Surrogate-model predictions

P6/mmm YCu5(0001) on P3121 AlPO4(0001) by ML-r2SCAN+rVV10 (remark: this method failed a lab check: work of separation) → work of interfacial separation 2 J m-2
LiI(110) [Fm-3m]/K2SnCl6(110) [Fm-3m] by ML-r2SCAN+rVV10 → work of interfacial separation 0.2 J m-2
Ge(110) [Fd-3m]/NdSF(001) [P4/nmm] by ML-r2SCAN+rVV10 → work of interfacial separation 0.7 J m-2
Pb(001) bonded to Nb2C(0001) by ML-r2SCAN+rVV10 (remark: this method has passed no lab check, and failed one on pairs that react) → work of separation (WoS) 2.6 J m-2
TaN(11-20) [P-6m2]/CuInS2(101) [I-42d] by ML-r2SCAN+rVV10 (remark: this method failed a lab check: work of separation) → work of interfacial separation 2.3 J m-2
Ga(010) on BaO(001) (rock salt structure) by ML-r2SCAN+rVV10 (remark: this method failed a lab check: a work of adhesion's change between two substrates) → work of separation (WoS) 1 J m-2
Tc(0001) [P6_3/mmc]/AgI(110) [F-43m] by ML-r2SCAN+rVV10 (remark: this method failed a lab check: work of separation) → work of interfacial separation 1.2 J m-2
PdAs2(100) [Pa-3]/Al(100) [Fm-3m] by ML-r2SCAN+rVV10 → work of interfacial separation 1.7 J m-2
KLaO2(0001) [R-3m]/PbTi3O7(001) [P2_1/m] by ML-r2SCAN+rVV10 → work of interfacial separation 0.6 J m-2
Zr3Si(110) [P4_2/n]/CaWO4(001) [I4_1/a] by ML-r2SCAN+rVV10 (remark: this method failed a lab check: work of separation) → work of interfacial separation 2.1 J m-2
Zr5Si3(0001) [P6_3/mcm]/YbHg(111) [Pm-3m] by ML-r2SCAN+rVV10 → work of interfacial separation 2.3 J m-2
NbRu(110) [P4/mmm]/ZnAl2Se4(100) [I-4] by ML-r2SCAN+rVV10 (remark: this method failed a lab check: work of separation) → work of interfacial separation 1.9 J m-2
Fe(110) [Im-3m]/TaB2(10-11) [P6/mmm] by ML-r2SCAN+rVV10 → work of interfacial separation 3.9 J m-2
Fd-3m MgCu2(100) on I-42d CaGeN2(001) by ML-r2SCAN+rVV10 (remark: this method failed a lab check: work of separation) → work of interfacial separation 1.9 J m-2
HoTl(100) [Pm-3m]/V3B4(001) [Immm] by ML-r2SCAN+rVV10 → work of interfacial separation 3.5 J m-2
BaCu2O2(001) [I4_1/amd]/CaMg2Sb2(0001) [P-3m1] by ML-r2SCAN+rVV10 → work of interfacial separation 1.6 J m-2
Fm-3m NdTe(100) on P4/mcc TaTe4(110) by ML-r2SCAN+rVV10 → work of interfacial separation 0.8 J m-2
YNi2(111) [Fd-3m]/RuAl(100) [Pm-3m] by ML-r2SCAN+rVV10 → work of interfacial separation 4.3 J m-2
Be(0001) [P6_3/mmc]/MoSi2(001) [I4/mmm] by ML-r2SCAN+rVV10 → work of interfacial separation 2.4 J m-2
NiSb2(010) [Pnnm]/LuMg(100) [Pm-3m] by ML-r2SCAN+rVV10 → work of interfacial separation 2.4 J m-2
Pt(111) [Fm-3m]/Yb(100) [Fm-3m] by ML-r2SCAN+rVV10 → work of interfacial separation 4 J m-2
Sr2TiO4(001) [I4/mmm]/BaSrTi2O6(110) [I4mm] [perovskite (100)] by ML-r2SCAN+rVV10 → work of interfacial separation 3 J m-2
NaAlF4(010) [Cmcm]/HoNiSb(110) [F-43m] by ML-r2SCAN+rVV10 → work of interfacial separation 0.5 J m-2
CaAgAs(10-10) [P-62m]/LaSeF(10-12) [P6_3/mmc] by ML-r2SCAN+rVV10 → work of interfacial separation 1.2 J m-2
Cu(111) [Fm-3m]/MnTiO3(0001) [R-3] by ML-r2SCAN+rVV10 (remark: this method failed a lab check: work of separation) → work of interfacial separation 1.2 J m-2
Fe(100) [Im-3m]/MoTe2(0001) [P6_3/mmc] by ML-r2SCAN+rVV10 (remark: this method failed a lab check: work of separation) → work of interfacial separation 1.2 J m-2
Er(10-10) [P6_3/mmc]/YB12(100) [Fm-3m] by ML-r2SCAN+rVV10 → work of interfacial separation 3.9 J m-2
Pnma Ir2Si(010) on P-6m2 MoP(10-11) by ML-r2SCAN+rVV10 → work of interfacial separation 4.1 J m-2
Hf3AlN(001) [Cmcm]/ErMg(100) [Pm-3m] by ML-r2SCAN+rVV10 → work of interfacial separation 2.6 J m-2
PaAs2(001) [P4/nmm]/RuB2(110) [Pmmn] by ML-r2SCAN+rVV10 → work of interfacial separation 2.2 J m-2
Tc(0001) [P6_3/mmc]/ZrGe2(001) [Cmcm] by ML-r2SCAN+rVV10 → work of interfacial separation 3.3 J m-2
CuZn(110) bonded to SnO2(110) by ML-r2SCAN+rVV10 (remark: this method failed a lab check: a work of adhesion's change between two substrates) → work of separation (WoS) 1.6 J m-2